Estimates, from a fitted model

ML-estimated total thermal conductivity [W m⁻¹ K⁻¹]:
CdGeB3N5 = 10.5
MgAl2Te4 = 2.26
monoclinic P2PtSe6 (C2/m) = 4.59
Mn0.04SnAs2Cd0.96 = 5.00
Rb7Cd16As12P = 1.27
LiYSe2 (Fm-3m) = 2.58
Zr0.8Ti0.2CoSb = 11.6
Zr0.97Ti0.03S0.97Se1.03 = 5.4
LiY0.28Lu0.72Cl4 = 1.27
SiHgSb2 = 2.39
Ga2OSe2 = 2.21
Tb2EuS4 = 1.46
Sr4Nb2Ir2O13 = 2.21
Gd0.99La0.01CrO3 = 4.12
Ba3CaTi3Cr2O13 = 1.69
NaScBr4 = 1.02
NaZnGa3Te6 = 1.23
Ca(LiS)2 = 7.4
Zr0.79Ti0.21CoSb = 11.6
B3Ba4ErO10 = 1.57
Ni0.19Zn0.81O = 7.4
Al0.1Ga0.9N = 32.0
AlGeSi3 = 20.9
Ga0.06C0.94 = 76
Ca3Mn2Zn2Sb6 = 1.35
Si0.42Ge0.58 = 56
In6MnO2 = 11.7
orthorhombic BiBSe3 (Pnma) = 0.90
CaCr = 10.9
YRh0.08Ni0.92Al = 13.4
CrMg2Te2 = 1.90
As2Se5 = 1.33